# Learned estimates of DFT results for possibly hypothetical materials (not calculations)

La_Ba in orthorhombic Ti4BaO9 in No. 59 (at the chemical potential limit most favorable to the defect) was studied in ML-r2SCAN with HSE06 band edges (remark: further charges may be stable), where its formation energy with Fermi level in mid gap equals -0.9 eV.
Within ML-r2SCAN with HSE06 band edges, Si on Al's site in AgAl3Sb2Se2 in Pccm (in the growth that favours it most) (remark: further charges may be stable) is found to have a formation energy with Fermi level in mid gap of 1.0 eV.
Within ML-r2SCAN with HSE06 band edges, F_S in cubic Zn3MgS4 in No. 215 (at the chemical potential limit most favorable to the defect) (remark: further charges may be stable) is found to have a formation energy with Fermi level in mid gap of 1.3 eV.
Ag_As in monoclinic Be2Ge2As3P in No. 5 was studied in an ML model of the study of a defect (r2SCAN, against HSE06's band edges) (remark: further charges may be stable), where its defect's formation energy in mid-gap, under the growth that favours it equals 2.2 eV.